Surrogate-model predictions

With ML-DFT-HSE06, we obtain for tin diffusing interstitially in ZrO2 [P4_2/nmc, no. 137] (tetragonal, +2 charge state) a migration barrier of 1.75 eV.
Calculations on the complex formed by substitutional fluorine and substitutional potassium (F_C–K_C) in C [Fd-3m, no. 227] with surrogate DFT-HSE06 (remark: shallow levels aren't counted) yield an E(+1/0) - E_VBM of 1.64 eV.
Calculations on Hf on Ga's site next to a vacancy of Ga in wurtzite GaN [P63mc] with ML-estimated DFT-HSE06 yield a complex binding energy (positive if bound) for Hf_Ga• + V_Ga× → (Hf_Ga-V_Ga)• of 0.41 eV.
Calculations on the complex formed by a boron-for-silicon substitution and a fluorine-for-carbon substitution (B_Si–F_C) in 4H-SiC with ML-DFT-HSE06 (remark: shallow levels aren't counted) yield an E(+1/0) - E_VBM of 1.9 eV.
Calculations on Ge migration by the interstitial mechanism in BN [F-43m] (zinc-blende, charge 0) with estimated DFT-r2SCAN yield a migration barrier of 1.75 eV.
Calculations on the complex formed by a boron-for-hafnium substitution and a rhenium-for-hafnium substitution (B_Hf–Re_Hf) in m-HfO2 with surrogate DFT-HSE06 yield a complex binding energy (positive if bound) for neutral pair from neutral constituents of 3.31 eV.
With ML-estimated DFT-HSE06, we obtain for the complex formed by a fluorine-for-oxygen substitution and a sodium interstitial defect (F_O–Na_i) in HfZrO4 [Pc, no. 7] (an ordered alloy) a complex binding energy (positive if bound) for F_O′ + Na_i′ → (F_O-Na_i)′′ of 0.78 eV.
With ML-DFT-HSE06, we obtain for the complex formed by a sulfur-for-oxygen substitution and a chlorine interstitial defect (S_O–Cl_i) in alpha-quartz GeO2 [P3_121, no. 152] a complex binding energy (positive if bound) for neutral pair from neutral constituents of 0.56 eV.